This document contains no calculations or measurements, only machine-learned estimates of what each named method would give. Some random noise has been added.

The short answer is that the surrogate HSE06 stepwise interstitial binding energy for germanium containing Ag at an interstitial site attached to the dopant-decorated vacancy Si4V (remark: all defects neutral) is about 4.2 eV.
If you need the overall binding energy for the dopant-decorated vacancy As2S2V in germanium (remark: all defects neutral), surrogate HSE06 gives 7.4 eV.
In this work, the pair binding energy (neutral charge states, negative if unbound) for Sn at a site normally held by Si in the first coordination shell of the Br_Ge substitutional defect in SiGe at the surrogate HSE06 level is 1.1 eV.
If surrogate HSE06 is used for SiGe containing an interstitial Al atom and the B_Ge substitutional defect as nearest neighbours, the resulting pair binding energy (energy of the isolated neutral defects minus that of the neutral pair) is 1.06 eV.
What does surrogate HSE06 give for the capture energy (drop in energy on adding one neutral interstitial to the neutral cluster) of an extra Au atom between lattice sites attached to a complex of one vacancy and two Ga on adjoining lattice sites in Si? about 5.1 eV.
Surrogate HSE06 predicts the pair stabilization energy (energy saved by combining two neutral defects into a neutral complex) for the 1NN complex of the Ru_i defect with the O interstitial in germanium to be -0.1 eV.
In the case of Pd substituting for Si next to a single N interstitial in SiGe, the neutral-pair binding energy (positive when the pair is more stable than its separate neutral parts) from surrogate HSE06 is 1.3 eV.
For the neutral-state binding energy for SiGe (F-43m) with Ni substituting for Ge sitting right next to the Ru-on-Ge substitution, the surrogate HSE06 value is -0.1 eV.
For the defect-pair binding energy of germanium with W occupying one Ge site sitting right next to a single Zn interstitial (remark: all defects neutral), surrogate HSE06 yields 1.52 eV.
In the surrogate HSE06 description of Pt at an interstitial site trapped by the vacancy-dopant cluster As2V in silicon (remark: all defects neutral), the interstitial trapping energy is 3.6 eV.
For the binding energy (cost of moving the two defects far apart, all species neutral) of silicon with As substituting for Si sitting right next to Cu at an interstitial site, surrogate HSE06 yields -0.1 eV.
Entry for the Co_Si substitutional defect with B occupying one Si site as its nearest neighbour in SiGe: surrogate HSE06 pair binding energy (energy of the isolated neutral defects minus that of the neutral pair) = about 0.21 eV.
Our surrogate HSE06 estimate of the binding energy of the added interstitial for the complex formed when one Au atom in an interstitial position joins a single Be4V defect in Ge (remark: all defects neutral) is 3.9 eV.
The surrogate HSE06 number for the total cluster binding energy of a cluster of three Zn and one Bi substituted next to a vacancy in silicon (remark: all defects neutral) is 7.8 eV.
